These calculated values have been blurred a little, so none is exact.

Property: charge-state transition level (+/−) referenced to the VBM; system: the C_{N}–Vac_{B} complex in h-boron nitride (P63/mmc, no. 194) (remark: C_N–v_B(+1) can rearrange into a lower defect; C_N–v_B can rearrange into a lower defect); approximate HSE06 value: about 2.8 eV.
Approximate r2SCAN puts the charge-state transition level (+/0) referenced to the VBM for the point defect O_{P} in zinc blende indium phosphide at about 1.48 eV.
This section concerns C on Al's site next to F on O's site in α-Al2O3 (R-3c) (remark: C_Al–F_O can rearrange into a lower defect), whose charge-state transition level (2+/+) referenced to the VBM in approximate PBE0 is 5.16 eV.
The approximate HSE06 prediction for the charge-state transition level (2−/3−) referenced to the VBM of a vacancy of W next to a vacancy of W in 2H-WS2 (P63/mmc) (remark: v_W–v_W(-2) may not be converged; v_W–v_W(-3) may not be converged) is 1.4 eV.
In approximate r2SCAN, the charge-state transition level (+/0) referenced to the VBM associated with the Cl_{S}–F_{S} complex in molybdenite (molybdenum disulfide) (P63/mmc, no. 194) is 0.3 eV.
Approximate HSE06 predicts the charge-state transition level (+/0) referenced to the VBM for the Si_{As}–Vac_{As} complex in cubic boron arsenide (F-43m, no. 216) (remark: Si_As–v_As(+1) can rearrange into a lower defect; Si_As–v_As(0) can rearrange into a lower defect; at or just beyond a band edge in HSE06) to be about -0.13 eV.
